# Learned estimates of DFT results (not first-principles results)

When a film of MoB on Si(111) is calculated with ML-r2SCAN with HSE06 band edges (remark: this method failed a lab check), the n-type SBH is 0.59 eV.
We ran ML-r2SCAN with HSE06 band edges on a film of Ti2Ga3 on AlGaN2(10-10) (remark: this method failed a lab check) and found that its n-type SBH is 1.48 eV.
When TbErBr2Cl [Pbam] is calculated with ML-r2SCAN+rVV10, the formation energy from the elements is -1.86 eV atom⁻¹.
We ran ML-r2SCAN+rVV10 on an In(101)/TaC(110) (rock salt type) stack (remark: this method failed a lab check) and found that its separation work is 2.56 J/m2.
When the (120) facet of Ga3SiDyN3 [Pmn21] is calculated with ML-r2SCAN, the r²SCAN adsorption energy of NH3 is -1.26 eV.
We ran an ML model of the study of adsorption in HSE06 (starting from r2SCAN's structures) on the (110) surface of MgSnP2 [I-42d] and found that its HSE06 adsorption energy of CO is -0.50 eV.
When beryllium monosulfide [P63mc] (temperature: 300) is calculated with ML-r2SCAN, the isotropic average of the lattice thermal conductivity tensor at 300 K without isotopic disorder (phonon Boltzmann equation, r2SCAN meta-GGA) is 145 W/m·K.
When the (001) facet of TmNb3MoS8 [Cmcm] is calculated with ML-RPBE, the ΔE_O (RPBE) is 0.18 eV.
We ran ML-r2SCAN with HSE06's shift on amorphous Al48Hf29Si23 oxide (remark: a learned potential made the glass; this method failed a lab check) and found that its estimated optical band gap (Tauc) is 5.99 eV.
When amorphous SiO2/HfO2 with an oxide layer of 75% Al and 25% Li is calculated with ML-r2SCAN (remark: a learned potential made the glass; this method failed a lab check; the HfO2 is largely crystalline), the Vth shift is -0.293 V.
We ran ML-r2SCAN+rVV10 on a dilute Al impurity in elemental bismuth [R-3m] and found that its solution energy E_sol (elemental solute reference) is 0.83 eV.
We ran ML-r2SCAN on Sm2NiMnO6 [P21/c] and found that its effective mass of electrons is 1.86 m₀.
We ran ML-r2SCAN on the (110) facet of VRh3 [Pm-3m] and found that its work function φ is 4.33 eV.
When Hf4Y4Si7 [I4/mmm] is calculated with ML-r2SCAN, the K0 is 109 GPa.
We ran ML-r2SCAN with hybrid band edges on Sc0.6Mg0.4O1.3/GaN (remark: a learned potential made the glass; this method failed a lab check) and found that its electron tunneling barrier is 1.60 eV.
When the (311) facet of Zr2VGa [Fm-3m] is calculated with ML-r2SCAN+rVV10, the specific surface energy is 2.07 J/m2.
When amorphous W22.2Zn5.6O72.2 is calculated with ML-r2SCAN+rVV10 (remark: a learned potential made the glass), the ρ is 5.53 g/cm3.
When the Fe_Pt defect in BiFePtS3 [P212121] (under the most favorable growth conditions for the defect) is calculated with ML-r2SCAN with HSE06 band edges (remark: further charges may be stable), the defect formation energy with EF halfway between the VBM and CBM is 0.56 eV.
When amorphous Nb72Ti28 oxide is calculated with ML-r2SCAN (remark: a learned potential made the glass), the εs is 26.3.
When In2TaO5 [P-1] is calculated with ML-r2SCAN, the formation energy from the elements is -2.30 eV atom⁻¹.
We ran ML-r2SCAN+rVV10 on the (0001) facet of barium monotelluride [P63/mmc] and found that its IP is 4.62 eV.
When Fr2Li2B2O5 [Cmcm] (temp. 300 K) is calculated with ML-r2SCAN, the isotope-pure lattice thermal conductivity (LTC) is 1.14 W/m·K.
We ran ML-r2SCAN+rVV10 and HSE06 on C18H20N2O14S2 [P-1] and found that its static k value is 4.45.
We ran an ML model of the study of a defect (r2SCAN, against HSE06's band edges) on the Co_W defect in tungsten(IV) oxide [P6422] (remark: further charges may be stable) and found that its defect formation energy for a midgap Fermi level, minimized over the allowed atomic chemical potentials is 2.21 eV.
When CuMgZnSe3 [C2/m] is calculated with ML-r2SCAN+rVV10, the estimated E_gap is 0.00 eV.
When LaNi2BiSi [P4/nmm] is calculated with ML-r2SCAN, the formation energy from the elements is -0.61 eV atom⁻¹.
We ran ML-r2SCAN+rVV10 on amorphous Sn20.6Ga8.6Zn8.3O62.5 (remark: a learned potential made the glass) and found that its formation energy is -1.77 eV atom⁻¹.
We ran ML-r2SCAN on ZrMoC2 [Cc] and found that its G is 178 GPa.
When Sr3Bi3O5 [Pm-3m] is calculated with ML-r2SCAN, the electron-phonon resistivity at 300 K is 39.9 μΩ-cm.
When amorphous Ti49Y25Ta26 oxide is calculated with ML-r2SCAN+rVV10 (remark: a learned potential made the glass), the elastic modulus is 113 GPa.
We ran ML-r2SCAN+U on Li5Ni3Sn2O10 [P-1] and found that its formation energy from the elements is -1.80 eV atom⁻¹.
When KLi2YI6 [R3] is calculated with ML-HSE06, the estimated E_gap is 4.35 eV.